Surrogate-model predictions for known or invented materials (not calculations):

Q: What does ML-r²SCAN give for a-Fe₄₆Co₁₉Zr₁₈B₁₇ (at.%) (remark: a learned potential made the glass; the modulus is about 15% above a fully relaxed glass's)?
A: The Young modulus is 142 GPa.

Task: estimate the ML-r²SCAN+rVV10 result for melt-quenched amorphous Zr₀.₅₇La₀.₄₃O₁.₆₅N₀.₀₉ (remark: a learned potential made the glass).
Answer: Young modulus 106 GPa

Task: estimate the ML-r²SCAN+rVV10 result for amorphous C89Si11 oxide (remark: a learned potential made the glass).
Answer: Young modulus 36.8 GPa

Q: What does ML-r²SCAN give for amorphous Hf41Zr59 (remark: a learned potential made the glass; the modulus is about 15% above a fully relaxed glass's)?
A: The Young modulus is 72 GPa.

Task: estimate the ML-r²SCAN+rVV10 result for amorphous Sb6Te42Se52 (remark: a learned potential made the glass).
Answer: Young modulus 16.8 GPa

Q: What does ML-r²SCAN+rVV10 give for melt-quenched amorphous Ga₂₉Ge₇Se₆₄ (at.%) (remark: a learned potential made the glass)?
A: The Young modulus is 28.6 GPa.

Task: estimate the ML-r²SCAN+rVV10 result for melt-quenched amorphous PbO–Nb₂O₅–Bi₂O₃–ZrO₂ (48.1 mol% PbO, 14.9 mol% Nb₂O₅, 14.9 mol% Bi₂O₃, 22.1 mol% ZrO₂) (remark: a learned potential made the glass).
Answer: Young modulus 47.3 GPa

Q: What does ML-r²SCAN+rVV10 give for melt-quenched amorphous Ta₈₆H₁₄ (at.%, density 2.462 g/cm³) (remark: a learned potential made the glass)?
A: The Young modulus is 174 GPa.

Q: What does ML-r²SCAN+rVV10 give for melt-quenched amorphous Mg₀.₆₄Hf₀.₃₆O₀.₅₆N₀.₅₄ (remark: a learned potential made the glass)?
A: The Young modulus is 139 GPa.

Q: What does ML-r²SCAN+rVV10 give for amorphous Si68Ta32 oxide (remark: a learned potential made the glass)?
A: The Young modulus is 69 GPa.

Task: estimate the ML-r²SCAN+rVV10 result for melt-quenched amorphous ZnO–GeO₂–Nb₂O₅ (76.2 mol% ZnO, 18 mol% GeO₂, 5.8 mol% Nb₂O₅) (remark: a learned potential made the glass).
Answer: Young modulus 87 GPa

Task: estimate the ML-r²SCAN result for a-Co₄₆Ni₁₇B₃₇ (at.%) (remark: a learned potential made the glass; the modulus is about 15% above a fully relaxed glass's).
Answer: Young modulus 200 GPa

Q: What does ML-r²SCAN+rVV10 give for amorphous Zr54Hf30Ni16 oxide (remark: a learned potential made the glass)?
A: The Young modulus is 139 GPa.

Q: What does ML-r²SCAN+rVV10 give for amorphous La67P24Zr9 oxide (remark: a learned potential made the glass)?
A: The Young modulus is 75 GPa.

Task: estimate the ML-r²SCAN+rVV10 result for amorphous Y96O4 at 2.358 g/cm³ (remark: a learned potential made the glass).
Answer: Young modulus 48.2 GPa

Task: estimate the ML-r²SCAN+rVV10 result for melt-quenched amorphous Si₇₀F₃₀ (density 1.439 g/cm³) (remark: a learned potential made the glass).
Answer: Young modulus 40.7 GPa